Machine-learning estimates, not calculations

## Pt3Sn (111)/SrVO3 (110) interface
ML-predicted r2SCAN+rVV10 results
remark: this method has passed no lab check, and failed one on pairs that react
reversible work per unit area to separate the interface into two free surfaces: 0.9 J m⁻²